Task: estimate the ML-r²SCAN shifted to the HSE06 gap result for Cd3PtO2(ScO3)2 (C2/m).
Answer: photon energy at which the direct absorption coefficient reaches 10 μm⁻¹ 4.31 eV

Task: estimate the ML-r²SCAN shifted to the HSE06 gap result for CdLi2Po4Sn (Pc).
Answer: photon energy at which the direct absorption coefficient reaches 10 μm⁻¹ 1.83 eV

Q: What does ML-r²SCAN+rVV10 shifted to the HSE06 gap give for AsCl9S (R-3m)?
A: The photon energy at which the direct absorption coefficient reaches 10 μm⁻¹ is 3.59 eV.

Task: estimate the ML-r²SCAN+rVV10 shifted to the HSE06 gap result for CeCuRbSe3 (Cmcm).
Answer: photon energy at which the direct absorption coefficient reaches 10 μm⁻¹ 2.09 eV